Surrogate-model predictions

divanadium carbide (111)/copper(111) stack by ML-estimated r2SCAN+rVV10 -> work per unit area to separate the interface into two free surfaces 3.32 J m-2
LiPb(10-11)/Nb2Se(001) stack by ML-estimated r2SCAN+rVV10 -> work per unit area to separate the interface into two free surfaces 1.1 J m-2
Fm-3m Rb2PbCl6(110) on P-4m2 InGaAs2(100) [zincblende (110)] by ML-estimated r2SCAN+rVV10 -> work per unit area to separate the interface into two free surfaces 0.78 J m-2
Fm-3m PbS(100) on P213 RuSi(100) by ML-estimated r2SCAN+rVV10 -> work per unit area to separate the interface into two free surfaces 1.36 J m-2